Estimated by a model fitted to DFT

Au(001) bonded to rhombohedral trifluoride-type AlF$_{3}$(10$\bar{1}$0) was studied in ML-estimated r2SCAN+rVV10 (remark: this method failed a lab check: a work of adhesion's change between two substrates), where its reversible work per unit area to separate the interface into two free surfaces equals 0.24 J/m^2.
Within ML-estimated r2SCAN+rVV10, Pmmn RuB2(110) on Fd-3m Si(110) (remark: this method failed a lab check: work of separation) is found to have a work per unit area to separate the interface into two free surfaces of 3.23 J/m^2.